Surrogate-model predictions (not first-principles results)

* monoclinic IrLa2O6 (P21/c), V(La) center: ML-r²SCAN with HSE06 band edges (remark: further charges may be stable) donor level (+1/0) above Ev 0.8 eV
* monoclinic nickel(II) metavanadate (C2/m), O(i) center: ML-r²SCAN with HSE06 band edges (remark: further charges may be stable) donor level (+1/0) above Ev 1.5 eV
* SeN2S2 (C2/m), N vacancy: ML-DD-RSH-CAM (remark: further charges may be stable) donor level (+1/0) above Ev 0.7 eV
* tetragonal aluminum orthotantalate (I41md), Cl(O) center: ML-r²SCAN with HSE06 band edges (remark: further charges may be stable) donor level (+1/0) above Ev 3.7 eV
* monoclinic Ta4SmNd3O16 (P2/c), V(Ta) center: ML-DD-RSH-CAM (remark: further charges may be stable; 4f levels left out) donor level (+1/0) above Ev 1.9 eV
* Cu2CdGeSe3S (Cm), interstitial H: ML-HSE06 hybrid DFT (remark: further charges may be stable) donor level (+1/0) above Ev 1.0 eV
* monoclinic V3GaO9 (C2/c), Ge(V) center: ML-r²SCAN with HSE06 band edges (remark: further charges may be stable) donor level (+1/0) above Ev 0.8 eV
* Mg3Mo2O9 (P21/m), Mo on Mg's site: ML-HSE06 hybrid DFT (remark: further charges may be stable) donor level (+1/0) above Ev 4.4 eV
* monoclinic hafnium(IV) oxide (P21/c), Ti(Hf) center: ML-PBE0 (remark: further charges may be stable) donor level (+1/0) above Ev 0.6 eV
* cubic SnCa3O (Pm-3m), Nb(Sn) center: ML-DD-RSH-CAM (remark: further charges may be stable) donor level (+1/0) above Ev 0.0 eV
* rhombohedral MoLa6O12 (R-3), substitutional vanadium impurity at the lanthanum site: ML-HSE06 hybrid DFT (remark: further charges may be stable) donor level (+1/0) above Ev 2.8 eV
* cubic yttrium aluminium garnet (Ia-3d), Zr(Y) center: ML-DD-RSH-CAM (remark: further charges may be stable) donor level (+1/0) above Ev 6.1 eV
* HgGa4As4Se (R3m), Ho on Hg's site: ML-HSE06 hybrid DFT (remark: further charges may be stable; 4f levels left out) donor level (+1/0) above Ev 1.0 eV
* monoclinic GaBa2GeN (P21/m), La(Ba) center: ML-r²SCAN+rVV10 with HSE06 band edges (remark: further charges may be stable) donor level (+1/0) above Ev 0.3 eV
* rhombohedral cadmium metastannate (R-3), Cd(i) center: ML-r²SCAN with HSE06 band edges (remark: further charges may be stable) donor level (+1/0) above Ev 2.7 eV
* hexagonal Te2Se (P63mc), Cl(Se) center: ML-DD-RSH-CAM (remark: further charges may be stable) donor level (+1/0) above Ev 0.7 eV
* monoclinic Rb2CsBAs2 (C2/c), S(As) center: ML-HSE06 hybrid DFT (remark: further charges may be stable) donor level (+1/0) above Ev 1.7 eV
* cubic In7GeIrO8 (F-43m), F(O) center: ML-HSE06 hybrid DFT (remark: further charges may be stable) donor level (+1/0) above Ev 1.4 eV
* monoclinic Ag5AsS4 (C2/c), As(S) center: ML-r²SCAN with HSE06 band edges (remark: further charges may be stable) donor level (+1/0) above Ev 0.2 eV
* AgSbS3 (R-3), interstitial Sb: ML-r²SCAN+rVV10 with HSE06 band edges (remark: further charges may be stable) donor level (+1/0) above Ev 1.0 eV
* monoclinic Sb2AsTe2 (C2/m), V(As) center: ML-HSE06 hybrid DFT (remark: further charges may be stable) donor level (+1/0) above Ev 0.2 eV
* Li2In2SiS6 (Cc), In vacancy: ML-r²SCAN with HSE06 band edges (remark: further charges may be stable) donor level (+1/0) above Ev 1.2 eV
* Mg2V2O7 (C2/m), interstitial H: ML-r²SCAN with HSE06 band edges (remark: further charges may be stable) donor level (+1/0) above Ev 2.9 eV
* triclinic SnZn6Mg8Te10O5 (P-1), V(Te) center: ML-r²SCAN with HSE06 band edges (remark: further charges may be stable) donor level (+1/0) above Ev 0.7 eV